{"formula": "La3Y6Ag4Ge3O4", "sg": "P1", "xc": "ML-DFT-r2SCAN", "predicted band gap [eV]": 0.00}
{"formula": "amorphous Se4Si21Te75", "xc": "ML-r2SCAN+D3", "remark": "a learned potential made the glass", "predicted E_g excluding tail states [eV]": 1.17}
{"formula": "amorphous B74Ca18Al8 oxide", "xc": "ML-r2SCAN+rVV10", "remark": "a learned potential made the glass", "Young's modulus [GPa]": 54}
{"formula": "calcium diselenite", "sg": "Pbcn", "case": "interstitial calcium (Ca(i)), optimal growth conditions for forming the defect", "xc": "ML-r2SCAN with HSE06 band edges", "remark": "further charges may be stable", "formation energy (E_F = E_g/2) [eV]": 3.28}
{"formula": "face-centered cubic vanadium", "case": "Ru in dilute solid solution", "xc": "ML-DFT-r2SCAN", "E_sol relative to the pure solute element [eV]": -1.20}
{"formula": "P-62m CaAgP(10-10) on R-3m Bi(0001)", "xc": "ML-r2SCAN+rVV10", "remark": "this method failed a lab check", "work of separation [J/m²]": 0.85}
{"formula": "Zn2SrRb2O4", "sg": "C2/m", "xc": "ML-DFT-r2SCAN", "average linear thermal expansion coefficient at 300 K [ppm/K]": 15.6}
{"formula": "BeSiAs2", "sg": "I-42d", "case": "Al on Si's site", "xc": "ML-DFT-HSE06", "remark": "further charges may be stable", "(0/1−) defect level above the top of the valence band [eV]": 0.06}
{"formula": "WTa10", "sg": "C2/m", "xc": "ML-DFT-r2SCAN", "average linear thermal expansion coefficient at 300 K [ppm/K]": 6.3}
{"formula": "film of SrH2(100) [Pnma] on Al4C3(0001) [R-3m]", "xc": "ML-r2SCAN+rVV10 with HSE06 band edges", "VBO (SrH2 relative to Al4C3) [eV]": -1.51}
{"formula": "PtSe2 monolayer/ZrSiTe interface", "xc": "ML-r2SCAN+rVV10 with HSE06 band edges", "remark": "this method failed a lab check", "φ_Bn [eV]": 0.95}
{"formula": "amorphous SiO2/HfO2 with an oxide layer of 50% Cs and 50% Pa", "xc": "ML-DFT-r2SCAN", "remark": "a learned potential made the glass; this method failed a lab check; the HfO2 is largely crystalline", "threshold voltage shift ΔV_th [V]": -0.930}
{"formula": "AlGaAs2(001) covered by Ti2AlN", "xc": "ML-DFT-r2SCAN", "interfacial energy [J/m²]": -0.11}
{"formula": "Ga2Bi2As2O9", "sg": "Pbam", "case": "Mg on Bi's site, in the growth that favours it most", "xc": "ML-r2SCAN with HSE06 band edges", "remark": "further charges may be stable", "formation energy (E_F = E_g/2) [eV]": 1.26}
{"formula": "Sr3Ca2O8", "sg": "C2/m", "case": "strontium on the calcium site (Sr(Ca)), optimal growth conditions for forming the defect", "xc": "ML-r2SCAN with HSE06 band edges", "remark": "further charges may be stable", "formation energy (E_F = E_g/2) [eV]": -0.10}
{"formula": "In0.1875Al0.8125As0.0625P0.9375/GaAs0.9375P0.0625 on In0.1875Al0.8125As0.0625P0.9375(001)", "xc": "ML-HSE06 with spin–orbit coupling", "remark": "this method failed a lab check", "CBO (GaAs0.9375P0.0625 relative to In0.1875Al0.8125As0.0625P0.9375) [eV]": 0.27}
{"formula": "NbN(10-10) [P-6m2] on top of Li2PdO2(001) [Immm]", "xc": "ML-r2SCAN+rVV10 with HSE06 band edges", "remark": "this method failed a lab check", "φ_Bn [eV]": 1.94}
{"formula": "TiN(001)/YSi(111) (CrB structure) stack", "xc": "ML-r2SCAN+rVV10", "remark": "this method failed a lab check", "work of separation [J/m²]": 1.41}
{"formula": "NbTi15N8", "sg": "Imm2", "xc": "ML-DFT-r2SCAN", "resistivity ρ at 300 K [uOhm cm]": 66}
{"formula": "CaF2(110) [Fm-3m] deposited on Tl(10-11) [P63/mmc]", "xc": "ML-r2SCAN+rVV10", "remark": "this method failed a lab check", "work of separation [J/m²]": 0.45}
{"formula": "magnesium arsenide", "sg": "P-3m1", "case": "selenium substituting for arsenic (Se(As))", "xc": "an ML model of the study of a defect (r2SCAN+rVV10, against HSE06's band edges)", "remark": "further charges may be stable", "defect formation enthalpy at mid-gap E_F under the growth conditions most favourable to the defect [eV]": 0.10}
{"formula": "Si(111) covered by TaRu, with Bi segregation", "xc": "ML-r2SCAN with HSE06 band edges", "remark": "this method failed a lab check", "φ_Bn [eV]": 0.45}
{"formula": "P-4m2 InGaAs2(100) [zincblende (110)] on I4/mmm Sr4P2O(001)", "xc": "ML-r2SCAN+rVV10", "remark": "this method failed a lab check", "work of separation [J/m²]": 0.72}
{"formula": "Sr3Al2Si8Pd6Au12", "sg": "Cmcm", "xc": "ML-DFT-PBEsol", "formation energy [eV atom⁻¹]": -0.54}